Machine-learning estimates, not calculations

With surrogate HSE06, we obtain for Mg at a Sn site paired with a Cr_i interstitial in alpha-SnO in P4/nmm a pair binding energy at total charge 0 of 1.86 eV.
Calculations on Li on Zr's site next to P on Si's site in ZrSiO4 in I41/amd with ML-HSE06 (remark: shallow levels aren't counted) yield a transition level for -2/-4 relative to the VBM of 6.35 eV.
Calculations on the As_Si-H_i complex in hafnon, HfSiO4 with ML-estimated HSE06 (remark: shallow levels aren't counted) yield a transition level above valence band (-2/-4) of 6.99 eV.
With ML-predicted HSE06, we obtain for cadmium hopping via vacancies in ZrO2 in P21/c (monoclinic, on Zr's site, paired with a vacancy of Zr, charge -6) a migration barrier of 2.19 eV.
With ML-estimated HSE06, we obtain for the nearest-neighbour configuration of substitutional Ga on the Zr site and B substituting for Hf in HfZrO4 in Pc (an ordered alloy) a fixed-charge binding energy (q = -2) of 0.29 eV.
With estimated HSE06, we obtain for F at a site normally held by N immediately neighbouring an interstitial N atom in wurtzite GaN a binding energy (positive if they attract) (Fermi level at the conduction band's bottom) of 2.24 eV.
Calculations on the Au_Rh-V_Rh pair in Rh in Fm-3m (fcc) with surrogate r2SCAN yield a diffusion barrier of 1.78 eV.
With ML-predicted HSE06, we obtain for the C_O-Na_i complex in HfO2 in Pca21 a binding energy (positive if they attract) (C_O(0) + Na_i(+1) → C_O–Na_i(+1)) of 0.39 eV.
Calculations on interstitial vanadium diffusion in diamond-cubic C (+2 charge state) with ML-HSE06 yield a migration barrier of 2.28 eV.
With surrogate HSE06, we obtain for the first-neighbour pair formed by interstitial O and one Mn atom in an interstitial position in InGaZnO4 in P2/m (an ordered alloy) (remark: shallow levels aren't counted) a transition level above valence band (+4/+3) of 0.1 eV.
With estimated HSE06, we obtain for a complex of Zn in place of one B atom and a B vacancy in zinc-blende BAs (remark: shallow levels aren't counted) a E(+1/-1) − E_VBM of 0.38 eV.
With ML-HSE06, we obtain for the nearest-neighbour configuration of the Hf-on-Ge substitution and Ba at a site normally held by Ge in rutile GeO2 a binding energy at E_F = the conduction band's bottom of 0.21 eV.